monolayer Bi2Te3 on NbSe2 was studied in ML-r²SCAN+rVV10, where its work of adhesion W<sub>adh</sub> for rigid separation equals 0.28 J m-2.

Within ML-r²SCAN+rVV10, monolayer α-In2Se3 (octahedral In down) on W(111) is found to have a work of adhesion W<sub>adh</sub> for rigid separation of 4.30 J m-2.

1L-GaSe supported on RhTe<sub>2</sub> was studied in ML-r²SCAN+rVV10, where its work of adhesion W<sub>adh</sub> for rigid separation equals 0.26 J m-2.

1L-SnS supported on NbSe<sub>2</sub> was studied in ML-r²SCAN+rVV10, where its work of adhesion W<sub>adh</sub> for rigid separation equals 0.40 J m-2.

1L-arsenene supported on Hf(10-10) was studied in ML-r²SCAN+rVV10, where its work of adhesion W<sub>adh</sub> for rigid separation equals 5.26 J m-2.

Within ML-r²SCAN+rVV10, 1L-Bi<sub>2</sub>Se<sub>3</sub> supported on Tl(0001) is found to have a work of adhesion W<sub>adh</sub> for rigid separation of 0.52 J m-2.

1L-MoTe<sub>2</sub> supported on HfTe<sub>2</sub> was studied in ML-r²SCAN+rVV10, where its work of adhesion W<sub>adh</sub> for rigid separation equals 0.27 J m-2.

1L-MoSe<sub>2</sub> supported on RhTe<sub>2</sub> was studied in ML-r²SCAN+rVV10, where its work of adhesion W<sub>adh</sub> for rigid separation equals 0.33 J m-2.